# Surrogate-model predictions (not first-principles results)

| formula | space group | system | method | remark | result |
|---|---|---|---|---|---|
| trigonal MgI2(0001) deposited on ScGaS3(110) [Pm-3m] | - | - | ML-r2SCAN+rVV10 with HSE06 band edges | - | VBM of MgI2 relative to ScGaS3 -0.37 eV |
| monoclinic GaO4Ru | No. 14 | 300 K | ML-r2SCAN meta-GGA | - | lattice thermal conductivity κ_pure of isotopically pure material 16.9 W m⁻¹ K⁻¹ |
| a-S0.76Ga0.14Se0.1 | - | - | ML-r2SCAN+D3 | a learned potential made the glass | ΔEf -0.13 eV/atom |
| amorphous Sr95Ta5 oxide | - | - | ML-r2SCAN+rVV10 | a learned potential made the glass | energy of formation -2.93 eV/atom |
| orthorhombic Al6Rh5 | No. 71 | - | ML-r2SCAN, quasi-harmonic to first order | - | average linear CTE at 300 K (r2SCAN) 8.8 ×10⁻⁶ K⁻¹ |
| hexagonal AlNb3NiPt2 | No. 174 | - | ML-r2SCAN meta-GGA | - | E_f -0.56 eV/atom |
| crystalline Ru3Zr–amorphous Al2O3 interface | - | - | ML-r2SCAN meta-GGA | a learned potential made the glass | rigid work of separation 3.02 J/m^2 |
| monoclinic ordered Rb0.75Na0.25TlSe | No. 12 | - | ML-r2SCAN+rVV10 | - | hole mass 1.34 mₑ |